orthorhombic Bi2SiO5 [Cmc21, #36], chlorine atom occupying an oxygen lattice site
functional: ML-r2SCAN with HSE06 band edges
remark: further charges may be stable
(0/+) charge transition level above the VBM: 3.91 eV

Dy2OSe2 [P21/c], Zr on Dy's site
functional: ML-r2SCAN with HSE06 band edges
remark: further charges may be stable; 4f levels left out
(0/+) charge transition level above the VBM: 2.28 eV

NaFrF2 [P4/nmm, #129], oxygen atom occupying a francium lattice site
functional: ML-r2SCAN with HSE06 band edges
remark: further charges may be stable
(0/+) charge transition level above the VBM: 2.03 eV

In4HgP4S [R3m, #160], carbon atom occupying a phosphorus lattice site
functional: ML-HSE06
remark: further charges may be stable
(0/+) charge transition level above the VBM: 0.01 eV

SnZnAg2S4 [I-4, #82], phosphorus atom occupying a tin lattice site
functional: ML-r2SCAN with HSE06 band edges
remark: further charges may be stable
(0/+) charge transition level above the VBM: 1.54 eV

IrP2 [P21/c], O on P's site
functional: ML-r2SCAN with HSE06 band edges
remark: further charges may be stable
(0/+) charge transition level above the VBM: 0.75 eV

P [Cmce, #64], sulfur substitutional
functional: ML-HSE06
remark: further charges may be stable
(0/+) charge transition level above the VBM: 0.08 eV

P2O3 [P21/c, #14], phosphorus vacancy
functional: ML-r2SCAN+rVV10 with HSE06 band edges
remark: further charges may be stable
(0/+) charge transition level above the VBM: 0.93 eV